Estimates for ideal, clean interfaces

* Hf₂Ge(112) on top of ZrTe(101̄0): ML-r2SCAN+rVV10 interface separation energy 1.42 J/m^2
* Pb(111) bonded to LiCl(110): ML-r2SCAN+rVV10 (remark: this method failed a lab check: a work of adhesion's change between two substrates) work of interfacial separation per unit area 0.27 J/m^2
* K(111) on top of BaPdS₂(010): ML-r2SCAN+rVV10 (remark: this method failed a lab check: work of separation) interface separation energy 0.7 J/m^2
* BaAg₂(112) on top of WSi₂(101): ML-r2SCAN+rVV10 interface separation energy 2.07 J/m^2
* Fm-3m AgCl(100) on R-3m KSmS2(10-11): ML-r2SCAN+rVV10 interface separation energy 0.67 J/m^2
* Pnma GeSe(100) on P4/nmm WO3(001): ML-r2SCAN+rVV10 interface separation energy 0.26 J/m^2
* YCuS₂(001) on top of ThO₂(111): ML-r2SCAN+rVV10 interface separation energy 0.64 J/m^2
* ScB₂(112̄0) on top of LuRh₂(111): ML-r2SCAN+rVV10 interface separation energy 4.29 J/m^2
* YGe(111) on top of BiOI(001): ML-r2SCAN+rVV10 (remark: this method failed a lab check: work of separation) interface separation energy 0.45 J/m^2
* YSe(100) on top of IrO₂(101): ML-r2SCAN+rVV10 interface separation energy 3.33 J/m^2
* Be(0001) bonded to Pd₂Si(112̄1): ML-r2SCAN+rVV10 (remark: this method has passed no lab check, and failed one on pairs that react) work of interfacial separation per unit area 2.81 J/m^2
* AuSn₄(010) on top of BaZrO₃(100): ML-r2SCAN+rVV10 (remark: this method failed a lab check: work of separation) interface separation energy 0.63 J/m^2
* GaF₃(0001) on top of CaMg₂Bi₂(0001): ML-r2SCAN+rVV10 interface separation energy 2.04 J/m^2
* I41/a BaWO4(001) on R-3m Ba2NF(10-14): ML-r2SCAN+rVV10 interface separation energy 0.73 J/m^2
* Pmmn Ag3Sn(001) on I41md NbAs(001): ML-r2SCAN+rVV10 interface separation energy 2.91 J/m^2
* Pnma SrRuO3(100) on I4/mmm TaNi2(001): ML-r2SCAN+rVV10 interface separation energy 2.9 J/m^2
* LaPt₂(111) on top of CuAu₃(100): ML-r2SCAN+rVV10 interface separation energy 2.95 J/m^2
* CsBr(100) on top of ThS₂(100): ML-r2SCAN+rVV10 interface separation energy 0.74 J/m^2
* HoTe(100) on top of monoclinic Ga₂O₃(100): ML-r2SCAN+rVV10 (remark: this method failed a lab check: work of separation) interface separation energy 0.84 J/m^2
* Fm-3m Rh(100) on P42/m La2Pd2O5(100): ML-r2SCAN+rVV10 (remark: this method failed a lab check: work of separation) interface separation energy 1.64 J/m^2
* TiH₂(112) on top of MgPd(111): ML-r2SCAN+rVV10 interface separation energy 2.27 J/m^2
* ZrRu(110) on top of Pt(100): ML-r2SCAN+rVV10 interface separation energy 5.61 J/m^2
* Fe(110) on top of WTe₂(001): ML-r2SCAN+rVV10 interface separation energy 1.54 J/m^2
* P6222 NbSi2(0001) on P3121 GaPO4(0001): ML-r2SCAN+rVV10 (remark: this method failed a lab check: work of separation) interface separation energy 2.11 J/m^2